Estimates only: a machine-learned model predicted what each named method would give, and no value below is a calculation or measurement. Some random noise has been added.

[surrogate HSE] The pair dissociation energy (energy needed to split the neutral pair into isolated neutral defects) for a vacant Mo site and the oxygen-on-Mo substitution on neighbouring sites in 1L MoTe2 is 1.1 eV.
What does surrogate r²SCAN give for the dopant segregation energy (positive if the dopant prefers the semiconductor interior to every interface site) of the platinum interstitial at the buried interface of Lu-covered SiGe(110) (remark: an idealized interface)? -3.1 eV.
The surrogate r²SCAN impurity-modified work of separation for the Sr(111)/W2B(101) junction incorporating oxygen at 10.7 atoms per nm² (remark: not checked against measurements) is 1.1 J m⁻².
What does surrogate r²SCAN+rVV10 give for the work of separation (relaxed separated slabs minus the joined interface, per unit area, with the impurity on its preferred side) of Sn(100)/B-ended HfB2(0001) with fluorine at 2.9 atoms per nm² between film and substrate (remark: this method has passed no lab check, and failed one on pairs that react)? about 1.9 J m⁻².
At the surrogate HSE level, the binding energy E_b for neutral pair from neutral constituents (energy cost of separating the pair) for the Si_As-La_Ga complex in zinc-blende gallium(III) arsenide (F-43m, cubic) is -0.1 eV.
The surrogate HSE result for the binding energy (positive if they attract) (between neutral defects) of the (Si(Ga)–Te(P)) defect complex in gallium phosphide is 0.26 eV.
Evaluating the work of separation (relaxed, with the impurity staying on whichever surface gives the lower energy) for the Pd(111)/VB(111) junction incorporating 3.8 atoms/nm² of carbon (remark: not checked against measurements) with surrogate r²SCAN gives 3.38 J m⁻².
What does surrogate HSE give for the binding energy (positive if they attract) (between neutral defects) of a N–N defect pair (N_i–N_i) in diamond cubic Si? 1.1 eV.
For a system consisting of Na(110) on Si-ended CoSi(111) with 10.6 atoms of carbon per square nanometre between them (remark: not checked against measurements), the surrogate r²SCAN work of separation after relaxation is about 0.88 J m⁻².
